Output of a DFT surrogate for known or invented materials (not calculations)

an ML model of a dielectric-dependent hybrid + SOC run on β-Al0.5Ga1.5O3/β-Al1.25Ga0.75O3 on β-Ga2O3(001) (remark: this method failed a lab check) finished: VBO (β-Al0.5Ga1.5O3 relative to β-Al1.25Ga0.75O3) = 0.21 eV
an ML model of a dielectric-dependent hybrid + SOC run on interface of NaNbO3 with CaSnO3, strained to LaSc0.25In0.75O3 (001) (remark: this method failed a lab check) finished: VBO (NaNbO3 relative to CaSnO3) = 0.86 eV
an ML model of a dielectric-dependent hybrid + SOC run on interface of PbSnO3 with KNbO3, strained to BaZr0.5Sn0.5O3 (001) (remark: this method failed a lab check) finished: VBO (PbSnO3 relative to KNbO3) = 0.12 eV
an ML model of a dielectric-dependent hybrid + SOC run on interface of SrHfxGe1−xO3 (x = 0.5) with SrSnO3, strained to La0.5Y0.5ScO3 (001) (remark: this method failed a lab check) finished: VBO (SrHf0.5Ge0.5O3 relative to SrSnO3) = 0.29 eV
an ML model of a dielectric-dependent hybrid + SOC run on interface of CaxPb1−xSnO3 (x = 0.5) with SrxCa1−xSnO3 (x = 0.5), strained to Ag0.5Na0.5NbO3 (001) (remark: this method failed a lab check) finished: VBO (Ca0.5Pb0.5SnO3 relative to Sr0.5Ca0.5SnO3) = 1.57 eV
an ML model of a dielectric-dependent hybrid + SOC run on interface of KTaxNb1−xO3 (x = 0.75) with BaxSr1−xGeO3 (x = 0.5), strained to PrScO3 (001) (remark: this method failed a lab check) finished: VBO (KTa0.75Nb0.25O3 relative to Ba0.5Sr0.5GeO3) = -0.34 eV
an ML model of a dielectric-dependent hybrid + SOC run on interface of β-(InxGa1−x)2O3 (x = 0.125) with β-(AlxGa1−x)2O3 (x = 0.625), strained to β-Ga2O3 (001) (remark: this method failed a lab check) finished: VBO (β-In0.25Ga1.75O3 relative to β-Al1.25Ga0.75O3) = 0.19 eV
an ML model of a dielectric-dependent hybrid + SOC run on β-Al0.5Ga1.5O3/β-AlIn0.5Ga0.5O3 on β-Al0.5Ga1.5O3(−201) (remark: this method failed a lab check) finished: VBO (β-Al0.5Ga1.5O3 relative to β-AlIn0.5Ga0.5O3) = -0.31 eV
an ML model of a dielectric-dependent hybrid + SOC run on SrHfO3/K0.5Ag0.5SbO3 on CaHfO3(001) (remark: this method failed a lab check) finished: VBO (SrHfO3 relative to K0.5Ag0.5SbO3) = -0.84 eV
an ML model of a dielectric-dependent hybrid + SOC run on interface of PbHfO3 with CaZrxSn1−xO3 (x = 0.25), strained to SrTiO3 (001) (remark: this method failed a lab check) finished: VBO (PbHfO3 relative to CaZr0.25Sn0.75O3) = 1.54 eV
an ML model of a dielectric-dependent hybrid + SOC run on interface of BaHfxTi1−xO3 (x = 0.75) with KTaxNb1−xO3 (x = 0.5), strained to La0.5Bi0.5LuO3 (001) (remark: this method failed a lab check) finished: VBO (BaHf0.75Ti0.25O3 relative to KTa0.5Nb0.5O3) = -0.30 eV
an ML model of a dielectric-dependent hybrid + SOC run on K0.5Na0.5TaO3/NaTa0.5Sb0.5O3 on K0.5Na0.5TaO3(001) (remark: this method failed a lab check) finished: VBO (K0.5Na0.5TaO3 relative to NaTa0.5Sb0.5O3) = 0.34 eV
an ML model of a dielectric-dependent hybrid + SOC run on β-AlGaO3/β-Al1.5In0.5O3 on β-Al1.25In0.25Ga0.5O3(−201) (remark: this method failed a lab check) finished: VBO (β-AlGaO3 relative to β-Al1.5In0.5O3) = -0.19 eV
an ML model of a dielectric-dependent hybrid + SOC run on interface of PbTiO3 with KxNa1−xNbO3 (x = 0.5), strained to KNbO3 (001) (remark: this method failed a lab check) finished: VBO (PbTiO3 relative to K0.5Na0.5NbO3) = 0.97 eV
an ML model of a dielectric-dependent hybrid + SOC run on interface of Ca0.5Pb0.5Zr0.5Hf0.5O3 with LaGaxY1−xO3 (x = 0.25), strained to AgNbO3 (001) (remark: this method failed a lab check) finished: VBO (Ca0.5Pb0.5Zr0.5Hf0.5O3 relative to LaGa0.25Y0.75O3) = 1.04 eV
an ML model of a dielectric-dependent hybrid + SOC run on interface of BaTiO3 with BaxSr1−xTiO3 (x = 0.5), strained to KNbO3 (001) (remark: this method failed a lab check) finished: VBO (BaTiO3 relative to Ba0.5Sr0.5TiO3) = 0.00 eV